ML-r²SCAN gives Ir3Cd2Mg intermetallic (P4132) an estimated E_gap of 0.00 eV. ML-r²SCAN gives the (105) surface of HfPd2Fe5 intermetallic (I4/mmm) a work function of 4.34 eV. ML-r2SCAN+rVV10 with HSE06 band edges gives I4/mmm Pt2Si(101) on Pm-3m BaSnO3(100) (remark: this method failed a lab check) an electron barrier height of 0.25 eV. ML-HSE06+SOC gives GaAs0.3125Sb0.6875/In0.5Ga0.5As0.5625P0.4375 on InP(001) (remark: this method failed a lab check) a ΔE_c (In0.5Ga0.5As0.5625P0.4375 relative to GaAs0.3125Sb0.6875) of -0.34 eV.